Rough figures, taken from calculations and perturbed at random

formula; symmetry; case; functional; remark; result
rhombohedral LaAlO3; R-3c; substitutional N on the O sublattice paired with N replacing an O atom; approximate HSE06; -; pair binding energy for a Fermi level at the conduction band's bottom -0.15 eV
AlAs; -; C(i), q = 0, zinc-blende, unpaired electrons: 2; approximate HSE06; "The search reached its limit of time before it had tried every likely hop, so a lower path is likelier than usual; If the spin changes on the way, to 0 unpaired electrons, the barrier in r2SCAN could be as low as 0.93 eV; If the spin changes on the way, to 0 unpaired electrons, the barrier in HSE06 could be as low as 0.80 eV"; diffusion barrier (in all three dimensions) 1.48 eV
monoclinic ZrO2; -; C_O-N_O pair; approximate HSE06; "the host may rearrange around C_O(+4); a level of C_O–N_O may be missing"; binding energy of the complex formed via C_O(+4) + N_O(-1) → C_O–N_O(+3) 2.9 eV
rock-salt MgO; -; interstitial H atom and substitutional Ga on the Mg site side by side; approximate HSE06; -; binding energy (positive if they attract) (between neutral defects) 3.12 eV
wurtzite GaN; -; complex of Ca in place of one Ga atom and Mg on the Ga site; approximate HSE06; -; transition level above valence band (0/-1) 1.25 eV
Hf0.5Zr0.5O2 in hafnia's polar orthorhombic form, with Hf and Zr in alternate (001) planes; -; F_O-La_Hf complex; approximate HSE06; -; neutral-state association energy 4.82 eV
HfO2; P21/c; Y migration by the vacancy mechanism, monoclinic, on Hf's site, paired with a vacancy of Hf, charge -5; approximate r2SCAN; The guest and the vacancy have formal charges of one sign, so they may repel, and be kept together only by the definition; energy barrier for diffusion (excluding formation) (along [0 0 1]) 2.77 eV
rutile GeO2; P42/mnm; N substituting for O next to N in place of one O atom; approximate HSE06; -; transition level above valence band (0/-1) 2.3 eV
4H-SiC; -; As_Si-Be_Si complex; approximate HSE06; -; charge-conserving binding energy for As_Si(+1) + Be_Si(-1) → As_Si–Be_Si(0) 0.71 eV
beta-Si3N4; P63/m; nearest-neighbor pair of substitutional C on the N sublattice and Al in place of one Si atom; approximate HSE06; -; binding energy of the complex formed via Al_Si(-1) + C_N(-1) → Al_Si–C_N(-2) -1.37 eV
BN; F-43m; C on B's site next to interstitial H; approximate HSE06; -; pair binding energy (C_B(-1) + H_i(-1) → C_B–H_i(-2)) 2.56 eV
zinc-blende GaAs; -; As occupying one Ga site adjacent to a vacancy on the Ga sublattice; approximate HSE06; "As_Ga–v_Ga can rearrange into a lower defect; v_Ga can rearrange into a lower defect"; binding energy at E_F = mid-gap 2 eV
hexagonal La2O3; -; complex of a N_O substitution and Si replacing a La atom; approximate HSE06; the host may rearrange around N_O(+1); binding energy (positive if they attract) (N_O(+1) + Si_La(+1) → N_O–Si_La(+2)) 0.38 eV
beta-Ga2O3; C2/m; Fe substituting for Ga immediately neighbouring one Li atom in an interstitial position; approximate HSE06; -; binding energy associated with Fe_Ga(+1) + Li_i(+1) → Fe_Ga–Li_i(+2) -0.28 eV
diamond (C); -; complex of a Sn_C substitution and a C vacancy; approximate HSE06; -; reaction energy gain for Sn_C(0) + v_C(+1) → Sn_C–v_C(+1) 10.03 eV
alpha-Al2O3; -; Ti on the Al sublattice directly beside the Ga_Al substitutional defect; approximate HSE06; -; neutral-state association energy 0.36 eV